Surrogate-model predictions

Compound, Functional, Remark, Separation work [J/m2]
hexagonal close-packed lutetium(10-10) deposited on cubic TiIr3(110), ML-predicted r2SCAN+rVV10, -, 5.32
B2 thorium monotelluride (110) deposited on tetragonal copper gallium sulfide (110), ML-predicted r2SCAN+rVV10, this method failed a lab check: work of separation, 1.7
tetragonal CsAuCl3(112) deposited on vacancy-ordered double perovskite cesium zirconium chloride (110), ML-predicted r2SCAN+rVV10, -, 0.18
cubic lutetium monosulfide (100) deposited on cubic trivanadium silicide (110), ML-predicted r2SCAN+rVV10, -, 2.29
Cu3Au-type NbIr3(100) deposited on hexagonal vanadium diboride (10-11), ML-predicted r2SCAN+rVV10, -, 4.77
R-3m PtTe(0001) on I4/mmm Ba2HfS4(001), ML-predicted r2SCAN+rVV10, this method failed a lab check: work of separation, 0.44
orthorhombic indium monosulfide (010) deposited on high-temperature hexagonal barium aluminate (0001), ML-predicted r2SCAN+rVV10, -, 1.11
P21/m Nb2Se3(10-1) on I4/mmm TiAl3(101), ML-predicted r2SCAN+rVV10, -, 1.37
tetragonal dizirconium silicide (001) deposited on anti-K2NiF4-type Ca4P2O(001), ML-predicted r2SCAN+rVV10, this method failed a lab check: work of separation, 1.55
tetragonal niobium arsenide (001) deposited on hexagonal cadmium sulfide (10-10), ML-predicted r2SCAN+rVV10, this method failed a lab check: work of separation, 2.17
NaCl-type mercury polonide (100) deposited on monoclinic scandium tantalate (010), ML-predicted r2SCAN+rVV10, this method failed a lab check: work of separation, 0.44
cubic titanium nitride (100) deposited on tetragonal calcium hydride chloride (001), ML-predicted r2SCAN+rVV10, this method failed a lab check: work of separation, 0.38